Au5Ba2Ga3 (space group P-4m2, #115); ML-r2SCAN; ΔHf: -0.58 eV atom⁻¹